Machine-learning estimates, not calculations

* hexagonal La2O3, K on La's site next to Na on La's site: surrogate HSE06 (remark: shallow levels aren't counted) 0/-2 charge-state transition energy above the VBM 1.21 eV
* monoclinic HfO2, arsenic in place of one hafnium atom next to an oxygen interstitial: ML-predicted HSE06 (remark: shallow levels aren't counted) -3/-5 ionization level above the VBM 5.32 eV